Estimated by a model fitted to DFT

Crystal  Space group  System  Theory  Pairing energy for $\mathrm{v_{O}}^{1-}$ + $\mathrm{K_{i}}^{1+}$ -> ($\mathrm{v_{O}}$–$\mathrm{K_{i}}$)$^{0}$ (positive = bound) [eV]
monoclinic hafnia  P2$_1$/c  defect pair of an interstitial potassium atom and a missing oxygen atom  estimated hybrid DFT (HSE06)  1.16